Estimates for ideal, clean interfaces

Pt₂B (0001) with a PdCoO₂ (0001) overlayer by surrogate r²SCAN+rVV10 -> work of separation 4.3 J/m²
BaAg₅ (101̄0) with a Ta₂N (112̄1̄) overlayer by surrogate r²SCAN+rVV10 -> work of separation 2.3 J/m²